Formula & Space group & System & Method & Remark & Result \\
\hline
GaAlSb2 & I-42d & Pt on Ga's site, in the growth that favours it most & ML-r2SCAN+rVV10 with HSE06 band edges & further charges may be stable & formation energy with Fermi level in mid gap 2.5 eV \\
orthorhombic BaCaP$_{2}$Zn & #36 & Sb dopant on a P site, growth conditions giving the lowest defect formation energy & ML-r2SCAN with HSE06 band edges & further charges may be stable & formation energy with Fermi level in mid gap 0.4 eV \\
triclinic O$_{3}$W & #2 & interstitial Rh atom, growth conditions giving the lowest defect formation energy & ML-r2SCAN with HSE06 band edges & further charges may be stable & formation energy with Fermi level in mid gap -1.2 eV \\
orthorhombic ordered CdSe$_{0.75}$S$_{0.25}$ & #31 & interstitial Li atom & an ML model of the study of a defect (r2SCAN, against HSE06's band edges) & further charges may be stable & defect's formation energy in mid-gap, under the growth that favours it -0.3 eV \\
monoclinic AsCdPSi & #9 & N dopant on a P site, growth conditions giving the lowest defect formation energy & ML-r2SCAN with HSE06 band edges & further charges may be stable & formation energy with Fermi level in mid gap 1.9 eV \\
Li3MnBeCuS4 & C2/c & Cu on Li's site, in the growth that favours it most & ML-r2SCAN+rVV10 with HSE06 band edges & further charges may be stable & formation energy with Fermi level in mid gap 0.3 eV \\
orthorhombic GeS$_{2}$ & #61 & interstitial H atom & an ML model of the study of a defect (r2SCAN+rVV10, against HSE06's band edges) & further charges may be stable & defect's formation energy in mid-gap, under the growth that favours it 1.2 eV \\
tetragonal O$_{3}$PbTi & #87 & interstitial H atom, growth conditions giving the lowest defect formation energy & ML-r2SCAN with HSE06 band edges & further charges may be stable & formation energy with Fermi level in mid gap 0.3 eV \\
orthorhombic AlGaS$_{3}$ & #33 & Er dopant on an Al site, growth conditions giving the lowest defect formation energy & ML-r2SCAN with HSE06 band edges & further charges may be stable & formation energy with Fermi level in mid gap 1.1 eV \\
GeSi2O6 & C2/c & interstitial I & an ML model of the study of a defect (r2SCAN, against HSE06's band edges, with one trapped carrier's self-interaction removed) & further charges may be stable & defect's formation energy in mid-gap, under the growth that favours it 3.2 eV \\
monoclinic BaO$_{8}$SnV$_{2}$ & #12 & Sn on the vanadium site, growth conditions giving the lowest defect formation energy & ML-r2SCAN with HSE06 band edges & further charges may be stable & formation energy with Fermi level in mid gap 2.4 eV \\
BaSbSe2F & Pmn21 & Sb on F's site, in the growth that favours it most & ML-r2SCAN+rVV10 with HSE06 band edges & further charges may be stable & formation energy with Fermi level in mid gap 2.1 eV \\